We used a machine-learned model to estimate what the named method would give for every value below; these are not calculations or measurements. Some random noise has been added.

Next is the TaRh3 (relaxed from COD 1537859)/Si(110) heterointerface hosting an extra O atom between lattice sites (remark: an idealized interface), where estimated r2SCAN puts the best-site segregation energy (interface minus semiconductor interior) at about -0.3 eV.
If you need the binding energy (drop in energy from two distant neutral defects to one neutral pair) for substitutional Mo paired with Sn substituting for Si at nearest-neighbour distance in silicon, estimated HSE06 gives about 0.7 eV.
Going by estimated r2SCAN+rVV10, the relaxed separation energy per unit area for K(110)/Sc-ended aluminium diboride-type ScB2(0001) with H impurities at 2.7e14 cm⁻² between film and substrate (remark: this method has passed no lab check, and failed one on pairs that react) should be 0.8 J/m².
For the In(101)/CrB-type NbB(010) junction incorporating N at a dose of 4.4e14 cm^-2 (remark: this method has passed no lab check, and failed one on pairs that react), the estimated r2SCAN+rVV10 interfacial work of separation (both surfaces relaxed, impurity retained by the one that binds it more strongly) is about 1.61 J/m².
This section concerns vanadium at an interstitial site attached to a vacancy decorated with two Se on adjacent substitutional sites in silicon (remark: all defects neutral), whose incremental interstitial binding energy in estimated HSE06 is 2.0 eV.
For a system consisting of Cu3Au(111) in contact with ZrO2(101) (tetragonal zirconia structure) across an interface containing 8.8 Cl atoms per square nanometre (remark: this method failed a lab check: a work of adhesion's change between two substrates), the estimated r2SCAN+rVV10 relaxed work of adhesion is 0.5 J/m².
Note on the first-neighbour pair formed by P on the Te sublattice and a single N atom replacing Te in zinc-blende CdTe: binding energy (separated minus paired, all defects neutral) with estimated HSE06 is 0.19 eV.
